Neural-network predictions for known or invented materials (not simulated directly)

Task: estimate the ML-DFT-r2SCAN result for BaLaGaO<sub>4</sub> (space group I4mm, tetragonal).
Answer: maximum energy harvesting figure of merit 6.39 GPa